# Approximate values from a learned model for materials that may not exist (not first-principles results)

- Sn in Fd-3m, dilute Si impurity: ML-r2SCAN solution enthalpy referenced to the pure solute element 0.75 eV
- body-centered cubic Pt, dilute Sr impurity: ML-r2SCAN solution enthalpy referenced to the pure solute element -0.48 eV
- fcc Ag, dilute Cu impurity: ML-r2SCAN solution enthalpy referenced to the pure solute element 0.42 eV
- bcc Mg, dilute Ge impurity: ML-r2SCAN solution enthalpy referenced to the pure solute element -0.24 eV